{"formula": "GaLiK2H6", "sg": "R-3m", "xc": "ML-hybrid DFT (HSE06)", "refractive index": 1.80}
{"formula": "CdLa2S4", "sg": "Fd-3m", "xc": "ML-hybrid DFT (HSE06)", "refractive index": 2.29}